Machine-learning estimates, not calculations

Formula & Symmetry & Case & Theory & Remark & Transition level above valence band (0/-2) [eV] \\
\hline
alpha-Al$_2$O$_3$ & R-3c, No. 167 & copper-sodium pair ($\mathrm{Cu_{i}}$–$\mathrm{Na_{i}}$) & ML-estimated HSE06 & shallow levels aren't counted & 7.97 \\